URbSe2Cl (P21/m, monoclinic) by ML-r2SCAN+rVV10 => formation enthalpy -1.77 eV/atom
NbLa3Ba2SeO12 (P21/c, monoclinic) by ML-r²SCAN => formation enthalpy -2.92 eV/atom